1. non-crystalline Ta0.54Zr0.24Hf0.22O2.27: ML-r²SCAN+rVV10 (remark: a learned potential made the glass) density 7.61 g/cm³
2. non-crystalline Al0.5P0.31Ta0.19O2: ML-r²SCAN+rVV10 (remark: a learned potential made the glass) density 3.82 g/cm³
3. non-crystalline B0.73Ti0.27O1.635: ML-r²SCAN+rVV10 (remark: a learned potential made the glass) density 2.46 g/cm³
4. non-crystalline B10Mg32N58: ML-r2SCAN (remark: a learned potential made the glass) density 2.74 g/cm³
5. non-crystalline Sn0.42In0.33Zn0.25O1.585: ML-r²SCAN+rVV10 (remark: a learned potential made the glass) density 6.54 g/cm³
6. amorphous Hf65W24Mo11 oxide: ML-r²SCAN+rVV10 (remark: a learned potential made the glass) density 7.61 g/cm³
7. a-Al2Fe77Hf13Ni8: ML-r2SCAN (remark: a learned potential made the glass) density 9.07 g/cm³
8. amorphous Hf68Sr32 oxide: ML-r²SCAN+rVV10 (remark: a learned potential made the glass) density 7.71 g/cm³
9. non-crystalline Ga18Se7Te75: ML-r²SCAN+rVV10 (remark: a learned potential made the glass) density 5.47 g/cm³
10. non-crystalline B42Co53W5: ML-r2SCAN (remark: a learned potential made the glass) density 8.62 g/cm³
11. non-crystalline As52Ge16Sn32: ML-r²SCAN+rVV10 (remark: a learned potential made the glass) density 5.73 g/cm³
12. non-crystalline Si0.75Zn0.25O1.75: ML-r²SCAN+rVV10 (remark: a learned potential made the glass) density 2.73 g/cm³